Learned estimates of DFT results for real and hypothetical materials (not first-principles results).

When CrFr3I6 (space group #14) is calculated with ML-r2SCAN meta-GGA, the bulk modulus is 10.5 GPa. When VBa7Hg8Ag16Se8S24 (space group #8) is calculated with ML-r2SCAN+rVV10, the bulk modulus is 44.6 GPa.